# Values estimated by a neural network for materials that may not exist (not calculations)

Task: estimate the ML-r²SCAN+rVV10, without spin-orbit coupling, over all directions result for monoclinic YO2 [C2/m].
Answer: CBM effective mass 1.35 m_0

Task: estimate the ML-r²SCAN+rVV10 result for a (100) slab of orthorhombic Ca2Ga2O5 [Pbca].
Answer: ionisation energy 5.57 eV

Q: What does ML-HSE06+SOC give for AlSb/In0.5Ga0.5As on InAs(110) (remark: this method failed a lab check)?
A: The valence-band offset (AlSb minus In0.5Ga0.5As) is 0.13 eV.

Task: estimate the ML-DFT (r2SCAN) result for monoclinic V5W5Ge6 [Cm].
Answer: ΔE_f -0.14 eV atom⁻¹